Within ML-r2SCAN, AlP₂Ru₃ (P4/mmm) is found to have an elastic constant (C11) of 460 GPa.

Within ML-r2SCAN, GeIr₂La₃ (P4/mmm) is found to have an elastic constant (C11) of 116 GPa.